ML estimates

Calculations on the InP/Hg0.125Zn0.5625Cd0.1875Mg0.125Se interface, (001) orientation, at the in-plane lattice constant of AlAs0.5Sb0.5 with ML-HSE06 with spin–orbit coupling (remark: this method failed a lab check) yield a valence band step from Hg0.125Zn0.5625Cd0.1875Mg0.125Se to InP of 0.36 eV.

With ML-r2SCAN, we obtain for Zr3ScIn2Sn2Au (space group P4/n) a ΔHf of -0.56 eV/atom.

With ML-r²SCAN with HSE06 band edges, we obtain for ScCo2 on AlN(000-1) (remark: this method failed a lab check) a barrier height ΦBn of 1.50 eV.

Calculations on glassy Ge20Si10S58As12 with an ML model of a learned potential yield a density ρ of 2.58 g/cm^3.